Values estimated by a neural network for materials that may not exist:

Calculations on AlHf4Sc (space group C2/m) with ML-DFT (r2SCAN) yield a zero-point energy of 26.3 meV atom⁻¹.